Estimates, from a fitted model

# ML-estimated band gap [eV]; ML-estimated highest zone-center phonon frequency [cm-1]; ML-estimated atomic volume Ω [Å³]; ML-estimated polycrystalline shear modulus [gigapascals]; ML-estimated bulk modulus [GPa]
Cu2CdSn0.05Ge0.95S4 1.95 390 20.0 28 77
NiZn2Ca2Se2O2 1.78 550 16.51 36 69
NdBaNaSe3 2.77 186 29.4 22 38.7
Cd3Na6CsBrCl12 4.92 276 26.5 10 20.8
MgSnCs2 0.68 246 45.4 5.9 12.1
Er0.9Gd0.1VO4 3.71 892 13.27 53 136
CuCsSe4 1.27 272 29.5 9 17.2
La2C2O7 6.31 1526 12.77 39 90
Ag2SFe3In6Se12 1.19 283 25.9 16 40.9
LaSeCl 2.59 235 25.9 30 62
LiMgB0.97C0.03N2 4.32 1885 11.59 35 78
CaLaAl3O7 6.26 891 13.01 55 115
Hg2Al2S5 2.68 540 22.0 20 42.6
In1.7Ga0.3HgSe4 1.48 242 27.6 17 35.2
Y0.95La0.05PSe4 1.94 463 26.5 16 33.8
Zn3K2Te4 2.52 204 31.1 12 24.0